Estimates, from a fitted model

# ML-estimated thermal conductivity [W/m·K]
TlGdS2 1.16
Cs6AlP3 0.50
NaSn2Cl5 0.60
Li2PtSO6 3.85
Bi3NbO7 0.88
PtTiTe 3.83
TiO1.9S0.1 (Pbca) 3.84
MnHfS3 1.85